ML estimates for materials that may not exist (not simulated directly)

Pa2SiO8·2H2O [Fddd]; ML-DFT (r2SCAN); effective mass (holes) 2.6 m₀